Estimated by a model fitted to DFT

We ran surrogate HSE06 on the nearest-neighbour configuration of one Ag atom in place of a host Si atom and a single Ag atom replacing Si in silicon (remark: shallow levels aren't counted) and found that its transition level above valence band (-1/-2) is 1.05 eV.
When As at a Zn site next to substitutional Si on the Zn sublattice in ZnTe (space group F-43m) is calculated with ML-predicted HSE06 (remark: shallow levels aren't counted), the thermodynamic +2/+1 level above the valence band is 0.49 eV.